This document contains no calculations or measurements, only machine-learned estimates of what each named method would give. Some random noise has been added.

Our ML-predicted HSE06 estimate of the binding energy (separated minus paired, all defects neutral) for the C-on-O substitution next to substitutional S on the O site in α-Al2O3 is about 1.12 eV.
Method: ML-predicted HSE06; property: binding energy (drop in energy from two distant neutral defects to one neutral pair); structure: a complex of an adsorbed B atom and an adsorbed Pd atom at nearest-neighbour separation in monolayer MoTe2; value: 1.3 eV.
Entry for rutile SnO2 containing Sb occupying one O site and the Mo interstitial as nearest neighbours: ML-predicted HSE06 complex binding energy (sum of the two neutral formation energies minus that of the neutral pair) = 0.6 eV.
For the defect-pair binding energy for the first-neighbour pair formed by N occupying one S site and a single S vacancy in monolayer WS2 (remark: all defects neutral), the ML-predicted HSE06 value is 1.25 eV.
If ML-predicted HSE06 is used for the nearest-neighbour configuration of the Cr_i defect and an interstitial Au atom in bulk hexagonal BN, the resulting association energy (energy released on pairing, with all species neutral) is about 2.3 eV.
For a system consisting of a complex of the Cu_i defect and Au on the Zn sublattice at nearest-neighbour separation in wurtzite ZnO, the ML-predicted HSE06 neutral binding energy (referenced to the two isolated neutral defects, positive if pairing is favoured) is 3.9 eV.
Based on ML-predicted HSE06, the pairwise binding energy for a single Sc atom replacing Te paired with Zr on the Te sublattice at nearest-neighbour distance in monolayer MoTe2 (remark: all defects neutral) is estimated at 0.8 eV.
ML-predicted HSE06 binding energy (separated minus paired, all defects neutral) for the Re-on-Zn substitution immediately neighbouring Ti at an interstitial site in ZnTe: 2.14 eV.
The defect-defect binding energy that ML-predicted HSE06 assigns to zinc-blende CdTe with a single Si atom replacing Te sitting right next to S at a site normally held by Te (remark: all defects neutral) is -0.1 eV.
If you need the defect-pair binding energy (all species neutral, positive for attraction) for the vanadium-on-Hf substitution with the O monovacancy as its nearest neighbour in HfO2 (Pca21), ML-predicted HSE06 gives about 0.6 eV.
The ML-predicted HSE06 data give the pairing energy (isolated neutral defects minus neutral pair, positive if bound) for the Na_Ca substitutional defect as a nearest neighbour of Se at a site normally held by F in CaF2 (Fm-3m) as 2.53 eV.
Result for a complex of an extra Ti atom between lattice sites and Cl substituting for S at nearest-neighbour separation in ZnS, ML-predicted HSE06 level, pair binding energy (neutral charge states, negative if unbound): about 0.6 eV.
If you need the neutral complex binding energy for the nearest-neighbour configuration of the Fe-on-Zr substitution and one S atom in an interstitial position in zircon, ZrSiO4, ML-predicted HSE06 gives about 3.9 eV.
Here the binding energy (cost of moving the two defects far apart, all species neutral) for a defect pair in monolayer WS2 with a single Al atom replacing W next to a vacant S site is given by ML-predicted HSE06 as about 1.1 eV.
Modelling the nearest-neighbour pair of Mo at an interstitial site and the O_i defect in fluorite CeO2 with ML-predicted HSE06, one finds that the neutral binding energy (referenced to the two isolated neutral defects, positive if pairing is favoured) is 2.4 eV.
In ML-predicted HSE06, the pair binding strength (energy by which the neutral pair lies below its separate neutral constituents) associated with Al2O3 (C2/m) with Na at an interstitial site sitting right next to Br substituting for O is -0.6 eV.
